NpPd (space group Cmcm) has a room-temperature ML-estimated enthalpy of formation of -0.40 eV atom⁻¹.